Neural-network predictions (not first-principles results):

Calculations on a neutral missing O atom in SrCr₃O₁₀ (P2₁/c) (oxygen-rich environment) with ML-DFT (r2SCAN) yield an E_f of 1.46 eV.

Calculations on a neutral O vacancy in Ge2MoO6 (C2/m) (O-rich) with ML-r²SCAN+rVV10 yield an E_f of 4.78 eV.